A fitted model's guesses (not simulated directly).

Pt in Fm-3m, dilute Ni solute
functional: ML-DFT (r2SCAN)
heat of solution from its element: -0.39 eV